Properties predicted by machine learning for known or invented materials (not calculations):

| compound | space group | method | result |
|---|---|---|---|
| Ag₂TcCl₆ | P-1 | ML-r2SCAN+rVV10, without spin-orbit coupling, averaged at 300 K, over all directions | average effective mass of holes 3.21 m₀ |
| RhI₂Cl | Cmmm | ML-r2SCAN+rVV10 | hole effective mass m_h* 1.31 m₀ |
| Se15H13F2PO4 | P-1 | ML-r2SCAN+rVV10 | hole effective mass m_h* 4.9 m₀ |
| Rb₂BaNpSe₄ | P2/m | ML-r2SCAN+rVV10 | hole effective mass m_h* 1.39 m₀ |
| Rb₆Cl₅Br | C2/m | ML-r2SCAN+rVV10 | hole effective mass m_h* 5.3 m₀ |
| Rb2Hg3WO7 | P21 | ML-DFT-r2SCAN | hole effective mass m_h* 3.3 m₀ |
| K₇AgSi₄O₁₂ | Pm | ML-DFT-r2SCAN | hole effective mass m_h* 12.4 m₀ |
| CsK2PuBr6 | P42/n | ML-r2SCAN+U+rVV10 | hole effective mass m_h* 32 m₀ |
| K₂TlGaI₄ | P2/m | ML-r2SCAN+rVV10 | hole effective mass m_h* 1.91 m₀ |
| FeSnF₇ | P2₁ | ML-DFT-r2SCAN | hole effective mass m_h* 10.9 m₀ |
| YZnSbO | Pnma | ML-DFT-r2SCAN | hole effective mass m_h* 0.286 m₀ |
| SrSc₂S₄ | P2₁/m | ML-DFT-r2SCAN | hole effective mass m_h* 0.70 m₀ |
| La₂CoAlO₆ | C2/m | ML-r2SCAN+U | hole effective mass m_h* 4.3 m₀ |
| Rb₂PuS₃ | Cmc2₁ | ML-r2SCAN+rVV10 | hole effective mass m_h* 2.79 m₀ |
| RbNpO2(NO3)3 | R-3c | ML-r2SCAN+U | hole effective mass m_h* 39 m₀ |
| NaMnPO4 | Cmcm | ML-r2SCAN+U | hole effective mass m_h* 4.3 m₀ |
| C12HNF10 | C2 | ML-r2SCAN+rVV10 | hole effective mass m_h* 8.0 m₀ |
| K₂Ba₈Na₅OsO₂₄ | C2/c | ML-DFT-r2SCAN | hole effective mass m_h* 10.5 m₀ |
| C₁₈H₁₇N₃S₂ | P2₁ | ML-r2SCAN+rVV10 | hole effective mass m_h* 9.7 m₀ |
| Ba₄CuTc₂O₁₂ | R3 | ML-r2SCAN+U | hole effective mass m_h* 9.1 m₀ |
| Y₂TeO₆ | P2₁2₁2₁ | ML-DFT-r2SCAN | hole effective mass m_h* 13.7 m₀ |
| Ba₃CdSb₂O₉ | P6₃/mmc | ML-DFT-r2SCAN | hole effective mass m_h* 2.03 m₀ |
| K₂HoWO₄(AsO₄) | Ibca | ML-DFT-r2SCAN | hole effective mass m_h* 12.5 m₀ |
| Cs₁₀CuBi₆Br₄F₂₇ | P-1 | ML-DFT-r2SCAN | hole effective mass m_h* 4.4 m₀ |
| Sr₃Ga₂Ag₂Te₇ | Pna2₁ | ML-HSE06 with spin-orbit coupling where it matters, averaged at 300 K, over all directions | direction-averaged hole mass from HSE06 0.69 m₀ |
| FrCuAsO4 | R-3 | ML-r2SCAN+U | hole effective mass m_h* 15.1 m₀ |
| LaBiPdS₅ | Cm | ML-r2SCAN+rVV10 | hole effective mass m_h* 0.88 m₀ |
| RbPb₂PuBr₈ | P2/m | ML-r2SCAN+rVV10 | hole effective mass m_h* 12.1 m₀ |
| Cu2Bi2US6 | C2/m | ML-r2SCAN+rVV10 | hole effective mass m_h* 2.38 m₀ |
| NaSrAlH₆ | P-1 | ML-DFT-r2SCAN | hole effective mass m_h* 1.30 m₀ |
| Na3NpPu2S6 | C2/m | ML-r2SCAN+rVV10 | hole effective mass m_h* 2.76 m₀ |
| MgBeO2 | Pna21 | ML-DFT-r2SCAN | hole effective mass m_h* 2.63 m₀ |